Neural-network predictions for known or invented materials (not calculations).

formula  space group  case  functional  remark  result
AlGaN$_2$ (0001) covered by ErAu  -  -  ML-DFT (r2SCAN)  -  interface energy E$_{int}$ 0.46 J/m^2
Cu$_2$MgS$_3$SeSi  Cm  Li$_\text{Mg}$ defect  ML-DD-RSH-CAM  further charges may be stable  charge-state transition level (0/1+) referenced to the VBM 0.16 eV
Si0.625Ge0.375/Al0.3125Ga0.6875As on Si0.25Ge0.75(001)  -  -  ML-HSE06 + spin-orbit coupling  this method failed a lab check  valence band offset of Si$_{0.625}$Ge$_{0.375}$ with respect to Al$_{0.3125}$Ga$_{0.6875}$As 0.25 eV
magnesium tungstate (110)/silver bromide (100) heterostructure  -  -  ML-r2SCAN+rVV10 with HSE06 band edges  -  valence band offset of MgWO$_4$ with respect to AgBr -2.69 eV